formula & functional & remark & work of separation [J/m²] \\
\hline
LaCd(100) [Pm3̄m]/CdF₂(111) [Fm3̄m] & ML-r2SCAN+rVV10 & this method failed a lab check & 2.50 \\